Estimated by a model fitted to DFT

formula & theory & remark & interface separation energy [J m⁻²] \\
\hline
P42/mnm CoGa3(111) on R-3 ZnTiO3(0001) & ML-predicted r²SCAN+rVV10 & this method failed a lab check: work of separation & 1.24 \\
P213 PdGa(110) on Pm-3m YAg(110) & ML-predicted r²SCAN+rVV10 & - & 3.15 \\